Surrogate-model predictions

β-Si3N4, complex of hafnium on the silicon site and tin on the silicon site
functional: ML-HSE06
remark: shallow levels aren't counted
0/-2 transition level relative to the CBM (downward): 1.79 eV